Estimated by a model fitted to DFT

We ran surrogate r2SCAN+rVV10 on a Sb(0001)/ScAs(100) stack and found that its work of separation per unit area is 0.63 J m-2.

We ran surrogate r2SCAN+rVV10 on Fd-3m PrMg2(110) on F-43m CuI(110) (remark: this method failed a lab check: work of separation) and found that its work of separation per unit area is 1.49 J m-2.

We ran surrogate r2SCAN+rVV10 on a BaAg$_{2}$(011)/TlAgTe(101) stack (remark: this method failed a lab check: work of separation) and found that its work of separation per unit area is 1.11 J m-2.

We ran surrogate r2SCAN+rVV10 on an AlN(10$\bar{1}$0)/CaZn$_{2}$As$_{2}$(10$\bar{1}$1) stack and found that its work of separation per unit area is 1.07 J m-2.

When an YCu$_{5}$(0001)/Ag(111) stack is calculated with surrogate r2SCAN+rVV10, the work of separation per unit area is 2.82 J m-2.

When an AlO$_{2}$H(100)/GeF$_{2}$(011) stack is calculated with surrogate r2SCAN+rVV10, the work of separation per unit area is 0.47 J m-2.

We ran surrogate r2SCAN+rVV10 on a Ti$_{2}$InN(0001)/Na(111) stack and found that its work of separation per unit area is 1.57 J m-2.

We ran surrogate r2SCAN+rVV10 on an In$_{2}$S$_{3}$(001)/Cu$_{2}$ZnSnS$_{4}$(100) stack and found that its work of separation per unit area is 0.3 J m-2.

We ran surrogate r2SCAN+rVV10 on P-6m2 NbN(10-10) on P2/c ScTaO4(110) (remark: this method failed a lab check: work of separation) and found that its work of separation per unit area is 1.19 J m-2.

When a Ti$_{2}$AlC(0001)/TaB(010) stack is calculated with surrogate r2SCAN+rVV10, the work of separation per unit area is 5.36 J m-2.

When a Nb(110)/CoSi$_{2}$(110) stack is calculated with surrogate r2SCAN+rVV10, the work of separation per unit area is 4.5 J m-2.

We ran surrogate r2SCAN+rVV10 on a FePt(101)/PbS(110) stack (remark: this method failed a lab check: work of separation) and found that its work of separation per unit area is 1.25 J m-2.

When Fm-3m Yb(100) on Cmcm CrB(010) is calculated with surrogate r2SCAN+rVV10, the work of separation per unit area is 2.69 J m-2.

We ran surrogate r2SCAN+rVV10 on an YbSi$_{2}$(11$\bar{2}$0)/PbSe(100) stack (remark: this method failed a lab check: work of separation) and found that its work of separation per unit area is 0.83 J m-2.

We ran surrogate r2SCAN+rVV10 on P-3m1 Sc2C(0001) on I4/mcm SrS2(112) (remark: this method failed a lab check: work of separation) and found that its work of separation per unit area is 3.36 J m-2.

When R32 Ni3S2(10-11) on I4/mmm Ba2ZrO4(001) is calculated with surrogate r2SCAN+rVV10 (remark: this method failed a lab check: work of separation), the work of separation per unit area is 1.29 J m-2.